Properties predicted by machine learning for real and hypothetical materials (not simulated directly):

| formula | method | remark | n-type SBH [eV] |
|---|---|---|---|
| MoSi<sub>2</sub>(110)/1L-Sb<sub>2</sub>Te<sub>3</sub> | ML-r²SCAN+rVV10 with HSE06 band edges | this method failed a lab check | -0.24 |